Machine-learning estimates for possibly hypothetical materials (not simulated directly).

ML-r²SCAN+rVV10 gives triclinic C18H20W2O4S2 in P-1, no. 2 an elastic tensor component C44 of 6.5 GPa.
ML-r²SCAN gives orthorhombic MgBaO2 in Pnma, no. 62 an elastic tensor component C44 of 43.1 GPa.
ML-r²SCAN+rVV10 gives SnTeSi2 in Cm an elastic tensor component C44 of 23.1 GPa.
ML-r²SCAN predicts that cubic ZnCu4Ag in F-43m, no. 216 has an elastic tensor component C44 of 48.5 GPa.
ML-r²SCAN+rVV10 gives monoclinic In6Li4Na2Si3S18 in Cc, no. 9 an elastic tensor component C44 of 13.4 GPa.
ML-r²SCAN gives monoclinic AlIrY2 in P21/m, no. 11 an elastic tensor component C44 of 34.5 GPa.
ML-r²SCAN predicts that Sr2PtMg3 in Pmm2 has an elastic tensor component C44 of 17.2 GPa.
ML-r²SCAN predicts that orthorhombic CdLiAsS4 in Pnma, no. 62 has an elastic tensor component C44 of 17.0 GPa.
ML-r²SCAN+rVV10 predicts that triclinic Ga2Zn2Be2Ca2S9 in P-1, no. 2 has an elastic tensor component C44 of 27.0 GPa.
ML-r²SCAN gives tetragonal Ga2Mg2Sr in P4/nmm, no. 129 an elastic tensor component C44 of 27.7 GPa.
ML-r²SCAN gives orthorhombic Ga4La5N9 in Pbcm, no. 57 an elastic tensor component C44 of 71.3 GPa.
ML-r²SCAN gives monoclinic CsScC2O6 in C2/c, no. 15 an elastic tensor component C44 of 19.6 GPa.
ML-r²SCAN gives orthorhombic Ga5Mo in Cmmm, no. 65 an elastic tensor component C44 of 64.2 GPa.
ML-r²SCAN predicts that tetragonal NiHf7 in I4/mmm, no. 139 has an elastic tensor component C44 of 57.7 GPa.
ML-r²SCAN gives monoclinic Sr4Y24As4PdPt3 in P21/m, no. 11 an elastic tensor component C44 of 26.4 GPa.
ML-r²SCAN predicts that tetragonal SnPt3La in P4mm, no. 99 has an elastic tensor component C44 of 39.5 GPa.
ML-r²SCAN+rVV10 gives tetragonal AlGaPd2Te4 in I-4, no. 82 an elastic tensor component C44 of 16.5 GPa.
ML-r²SCAN+rVV10 gives triclinic Pb14H18Cl2N2Pd in P-1, no. 2 an elastic tensor component C44 of 10.3 GPa.
ML-r²SCAN predicts that rhombohedral PbNa6F12 in R-3, no. 148 has an elastic tensor component C44 of 16.6 GPa.
ML-r²SCAN predicts that orthorhombic Sc3BN4 in Immm, no. 71 has an elastic tensor component C44 of 133.1 GPa.
ML-r²SCAN predicts that tetragonal Rh3TiLa2Si4 in P-4m2, no. 115 has an elastic tensor component C44 of 60.4 GPa.
ML-r²SCAN predicts that tetragonal AuNiMn2N in P4/mmm, no. 123 has an elastic tensor component C44 of 69.3 GPa.
ML-r²SCAN gives orthorhombic RhBa2GeSi2 in Cmm2, no. 35 an elastic tensor component C44 of 25.2 GPa.
ML-r²SCAN gives orthorhombic LaTh in Pnma, no. 62 an elastic tensor component C44 of 25.2 GPa.
ML-r²SCAN gives hexagonal TiZr2N in P63/mmc, no. 194 an elastic tensor component C44 of 57.1 GPa.
ML-r²SCAN predicts that rhombohedral Zn3Pd4V in R-3m, no. 166 has an elastic tensor component C44 of 43.8 GPa.
ML-r²SCAN gives orthorhombic Rh3Ru6Pd3Sr4 in Pmmm, no. 47 an elastic tensor component C44 of 42.6 GPa.
ML-r²SCAN predicts that hexagonal Ga6MgCa2 in P6/mmm, no. 191 has an elastic tensor component C44 of 26.2 GPa.
ML-r²SCAN predicts that orthorhombic ordered Hf0.5Ti0.5Ta7 in Cmmm, no. 65 has an elastic tensor component C44 of 56.9 GPa.
ML-r²SCAN+rVV10 and r²SCAN predicts that rhombohedral SnAs2S6 in R3, no. 146 has an elastic tensor component C44 of 6.3 GPa.
ML-r²SCAN+rVV10 predicts that orthorhombic Sb3AsS6 in Pmc21, no. 26 has an elastic tensor component C44 of 10.1 GPa.
ML-r²SCAN gives NiAg6F12 in Ima2 an elastic tensor component C44 of 14.2 GPa.